Pt-Ni-Ag compound Pt6Ni2Ag (Immm), neutral missing silver atom (v_Ag), Ag-rich by ML-r2SCAN meta-GGA -> formation energy 0.88 eV
Ni3AlSi4 (Pm) by ML-r2SCAN meta-GGA -> resistivity ρ at 300 K 11.5 μΩ cm
Ca2O10PdSi2Sn (P-1), antimony substituting for tin (Sb_Sn) by ML-HSE06 hybrid DFT (remark: further charges may be stable) -> E(0/-1) - E_VBM 2.73 eV
Y2Te3 (yttrium telluride) (R-3m), neutral missing tellurium atom (v_Te), Te-rich by ML-r2SCAN meta-GGA -> formation energy 3.66 eV
TlIn2NpI6 (thallium indium neptunium iodide) (R3) by ML-r²SCAN+U+rVV10 -> effective hole mass 5.0 m_e
W-Mn-Ir-Al compound WMnIrAl (I-4m2) by ML-r2SCAN meta-GGA -> bulk elastic modulus 224 GPa
PdBi2 on an AlGaN2(000-1) substrate by ML-r2SCAN meta-GGA -> interface energy 2.09 J m⁻²
melt-quenched amorphous Ti0.53Ge0.25Si0.22O2 by ML-r²SCAN with HSE06's shift (remark: a learned potential made the glass; this method failed a lab check) -> predicted Tauc bandgap Eg 4.43 eV
cubic AuZn(110) on a rhombohedral AgInO2(01-12) substrate by ML-r²SCAN+rVV10 (remark: this method failed a lab check) -> work of separation W_sep 1.40 J m⁻²
melt-quenched amorphous As0.58Se0.33S0.09 by ML-HSE06 hybrid DFT (remark: a learned potential made the glass) -> predicted electronic band gap ignoring tail states 2.03 eV
Ba2PbO4 (barium lead oxide) (I4/mmm) by ML-r2SCAN meta-GGA -> G 46.6 GPa
orthorhombic Sc2Se3(001) on top of orthorhombic GeAsSe(001) by ML-r²SCAN+rVV10 with HSE06 band edges -> valence band offset of Sc2Se3 with respect to GeAsSe 1.03 eV
Sc3Ti3Sb5 (scandium titanium antimonide) (Pmmm), (121) surface by ML-r2SCAN meta-GGA -> surface formation energy 0.97 J m⁻²
SrLa2CrSe4 (strontium lanthanum chromium selenide) (P2/m) by ML-r²SCAN+rVV10 -> bulk elastic modulus 62 GPa
Tl2InTaSe4 (thallium indium tantalum selenide) (I-42m) by ML-r²SCAN+rVV10 -> ΔHf -0.63 eV/atom
Tl2CaS2 (R-3m), S on Ca's site by ML-r²SCAN+rVV10 with HSE06 band edges (remark: further charges may be stable) -> E(+1/0) - E_VBM 0.01 eV
BaAu/amorphous SiO2 stack by ML-r2SCAN meta-GGA (remark: a learned potential made the glass) -> unrelaxed interfacial separation energy per unit area 1.89 J m⁻²
melt-quenched amorphous Fe0.5Zr0.07B0.31P0.12 by ML-r2SCAN meta-GGA (remark: a learned potential made the glass) -> energy of formation -0.17 eV/atom
melt-quenched amorphous Si0.83Al0.13Ca0.04O1.9 by ML-r²SCAN with HSE06's shift (remark: a learned potential made the glass; this method failed a lab check) -> predicted Tauc bandgap Eg 7.22 eV
Gd3ZnN (gadolinium zinc nitride) (Pnma), (001) surface by ML-r2SCAN meta-GGA -> surface formation energy 1.15 J m⁻²
TiTaSi (titanium tantalum silicide) (Fddd), neutral missing silicon atom (v_Si), Si-rich by ML-r2SCAN meta-GGA -> formation energy 3.93 eV
CaF9KPuW (C2/c) by ML-r²SCAN+U -> effective hole mass 27.6 m_e
As7BaCs7S16Si (P1) by ML-r2SCAN meta-GGA (remark: without LO-TO splitting) -> ω_max(Γ) 518 cm-1
Ba2CeSnO6 (Fm-3m) by ML-r2SCAN meta-GGA -> bulk elastic modulus 143 GPa